At the ML-r2SCAN meta-GGA level, Y5IrIn4 (P4/mmm) shows a Pugh ratio (K/G) of 2.49.

At the ML-r2SCAN+rVV10 level, CsNb₂PSn₁₀ (No. 7) shows a cohesive energy per atom of 3.91 eV/atom.

At the ML-r2SCAN meta-GGA level, Sc₂₄Ti₃As₂P₆Au (No. 8) (remark: probably metallic, and in good metals electrons carry most of the heat) shows a glass limit of κ_lat of 0.98 W/(m·K).

At the ML-r2SCAN meta-GGA level, CuPt₈Ba₃ (No. 160) shows a R at λ = 550 nm of 53.9 %.